# Neural-network predictions for materials that may not exist (not calculations)

formula; space group; theory; atomization energy per atom [eV/atom]
orthorhombic Al₃GaSn₂BiIr₃; Imm2; ML-r2SCAN meta-GGA; 4.79
trigonal Hf₂GaTi₉N₁₂; P3̄m1; ML-r2SCAN meta-GGA; 6.57
monoclinic Cs₆Pu₃Cd₂PbBr₂₄; P2/m; ML-r2SCAN+rVV10; 3.21
hexagonal HoNi₃Be₂; P6/mmm; ML-r2SCAN meta-GGA; 4.79
hexagonal AuGe₄N₃; P6₃/mmc; ML-r2SCAN meta-GGA; 4.08
BaGe(BO3)2; R-3c; ML-r2SCAN+rVV10; 6.22
cubic CaCuRhIn; F4̄3m; ML-r2SCAN meta-GGA; 3.73
Y6TcO12; R-3; ML-r2SCAN meta-GGA; 6.83
monoclinic SrCa₂F₇; Cm; ML-r2SCAN meta-GGA; 4.90
Sr5Al3As3H16; Pccn; ML-r2SCAN+rVV10; 3.08
tetragonal Y₂MgCo₄Ge₃; P4̄m2; ML-r2SCAN meta-GGA; 4.41
hexagonal Pd₈Al₂Te; P6̄m2; ML-r2SCAN meta-GGA; 4.38
orthorhombic Ba₂In₅As₅; Pnma; ML-r2SCAN+rVV10; 3.48
rhombohedral Ca₆Pd₅Al; R3c; ML-r2SCAN meta-GGA; 3.69
trigonal V₄CrRh; P3̄m1; ML-r2SCAN meta-GGA; 4.80
Li13YHf5N12; P31m; ML-r2SCAN meta-GGA; 4.96
LaYSm2O6; P42mc; ML-r2SCAN meta-GGA; 7.05
KCrCl4; Pnna; ML-r2SCAN+rVV10; 3.45
triclinic C₁₂H₈F₂O₉P₂ZrZn₂; P1̄; ML-r2SCAN+rVV10; 5.32
trigonal Li₂ZnSeS; P3m1; ML-r2SCAN meta-GGA; 3.25
monoclinic Ni₂P₄O₉; Cc; ML-r2SCAN+rVV10; 5.07
cubic Ti₂ZrMo; Fm3̄m; ML-r2SCAN meta-GGA; 5.12
hexagonal LaCuZn; P6̄2m; ML-r2SCAN meta-GGA; 3.38
tetragonal RhGaCo₄; I4₁/amd; ML-r2SCAN meta-GGA; 4.61